Estimated by a model fitted to DFT

According to ML-predicted r2SCAN+rVV10, Fm-3m LaSe(100) on I-42m Ag2ZnSnS4(001) (remark: this method failed a lab check: work of separation) has an ideal work of separation of 1.5 J/m².